# Values estimated by a neural network for possibly hypothetical materials

## ZrPtMg5 (P4/mmm)
ML-r2SCAN meta-GGA results
free-carrier plasma frequency: 4.21 eV

## UOTe (P4/nmm)
ML-r2SCAN meta-GGA results
free-carrier plasma frequency: 0.84 eV

## VCr3Ga5Co8Ir (Cmcm)
ML-r2SCAN meta-GGA results
free-carrier plasma frequency: 2.14 eV

## CaMgAu4Zn2 (R-3m)
ML-r2SCAN meta-GGA results
free-carrier plasma frequency: 6.55 eV

## Co2SiNi3 (P-31m)
ML-r2SCAN meta-GGA results
free-carrier plasma frequency: 4.86 eV

## MoRh5Ga4 (P4/mmm)
ML-r2SCAN meta-GGA results
free-carrier plasma frequency: 4.53 eV

## YZnSi (P63/mmc)
ML-r2SCAN meta-GGA results
free-carrier plasma frequency: 3.44 eV

## Yb2PtSe4 (Fd-3m)
ML-r2SCAN meta-GGA results
free-carrier plasma frequency: 1.59 eV

## YBa2Mg4Ni (R-3m)
ML-r2SCAN meta-GGA results
free-carrier plasma frequency: 2.94 eV

## Ca2IrGa6 (C2/m)
ML-r2SCAN meta-GGA results
free-carrier plasma frequency: 3.79 eV

## Ba10Zn6Cu15Te3Au2 (C2)
ML-r2SCAN meta-GGA results
free-carrier plasma frequency: 2.20 eV

## Y2NiIr3Ge4 (P-4m2)
ML-r2SCAN meta-GGA results
free-carrier plasma frequency: 3.96 eV

## Y5Ni2In4 (Pbam)
ML-r2SCAN meta-GGA results
free-carrier plasma frequency: 2.91 eV

## LaAuBi2 (P4/nmm)
ML-r2SCAN meta-GGA results
free-carrier plasma frequency: 4.47 eV

## Fe3Si (I4/mmm)
ML-r2SCAN meta-GGA results
free-carrier plasma frequency: 6.05 eV

## Mg4MnB10 (P6/mmm)
ML-r2SCAN meta-GGA results
free-carrier plasma frequency: 4.24 eV

## Ca8IrPt2Zn (P2/m)
ML-r2SCAN meta-GGA results
free-carrier plasma frequency: 2.59 eV

## ScRu2Ir3 (P4mm)
ML-r2SCAN meta-GGA results
intraband plasma energy at the r2SCAN level: 5.85 eV

## Ti3N (P-31c)
ML-r2SCAN meta-GGA results
free-carrier plasma frequency: 1.92 eV

## Nb2V3Fe20Si10 (P42/mnm)
ML-r2SCAN meta-GGA results
intraband plasma energy at the r2SCAN level: 1.85 eV

## In7Ga3Si5Ru6 (C2/c)
ML-r2SCAN meta-GGA results
free-carrier plasma frequency: 1.75 eV

## Nb18V6Zn3CuRh4 (Pmma)
ML-r2SCAN meta-GGA results
free-carrier plasma frequency: 2.75 eV

## Hf3Zr3SN3 (Cmcm)
ML-r2SCAN meta-GGA results
free-carrier plasma frequency: 3.31 eV

## Zr3Ru4Si2 (P-62m)
ML-r2SCAN meta-GGA results
free-carrier plasma frequency: 3.43 eV